Approximate values: calculated results with some random noise added.

Here the (+2/+1) double donor level below the conduction band for Pt on Si's site next to interstitial Li in diamond cubic Si (Fd-3m) (remark: at or just beyond a band edge in HSE06) is given by approximate HSE06 hybrid DFT as about 1.30 eV.
Entry for Be_{Si}-O_{i} in 4H-SiC (remark: Be_Si–O_i can rearrange into a lower defect): approximate HSE06 hybrid DFT (-1/-2) double acceptor level below the conduction band = 1.02 eV.
According to approximate HSE06 hybrid DFT, the (+3/+2) triple donor level below the conduction band for W_{In}-H_{i} in ZnGaInO4 (P2/m, ordered alloy structure) equals 0.9 eV.
In this work, the (0/-1) acceptor level below the conduction band for B_{C}-V_{Si} in 4H-SiC (remark: B_C–v_Si(0) can rearrange into a lower defect; B_C–v_Si(-1) can rearrange into a lower defect; B_C–v_Si can rearrange into a lower defect) at the approximate HSE06 hybrid DFT level is about 1.94 eV.
The approximate HSE06 hybrid DFT functional places the (0/-1) acceptor level below the conduction band for Ti on Si's site next to a vacancy of Si in beta-Si3N4 (P63/m) (remark: Ti_Si–v_Si(0) can rearrange into a lower defect; the host may rearrange around Ti_Si–v_Si(0); the host may rearrange around Ti_Si–v_Si(-1); Ti_Si–v_Si can rearrange into a lower defect) at about 4.35 eV.
In the approximate HSE06 hybrid DFT description of O_{N}-Zr_{Al} in wurtzite AlN, the (+1/0) donor level below the conduction band is about 0.86 eV.
For S_{C}-Si_{C} in cubic diamond (C), the approximate HSE06 hybrid DFT (+1/0) donor level below the conduction band is about 1.92 eV.
Within the approximate HSE06 hybrid DFT approximation, the (+1/0) donor level below the conduction band for As on Ga's site next to N on As's site in zinc-blende GaAs (F-43m) (remark: at or just beyond a band edge in HSE06) takes the value about 1.34 eV.
Method: approximate HSE06 hybrid DFT; property: (+3/+2) triple donor level below the conduction band; structure: N on O's site next to Si on In's site in bixbyite In2O3 (Ia-3) (remark: the host may rearrange around N_O–Si_In(+2)); value: about 1.41 eV.
Checked the approximate HSE06 hybrid DFT (+1/0) donor level below the conduction band for C_{O}-Hf_{Al} in α-Al2O3 and got 5.0 eV.
Checked the approximate HSE06 hybrid DFT (+1/0) donor level below the conduction band for Al_{Hf}-Ti_{Hf} in monoclinic HfO2 (remark: the host may rearrange around Al_Hf–Ti_Hf(+1)) and got about 5.2 eV.
For the (0/-1) acceptor level below the conduction band for Au_{Si}-Se_{Si} in c-Si, the approximate HSE06 hybrid DFT value is about 0.08 eV.
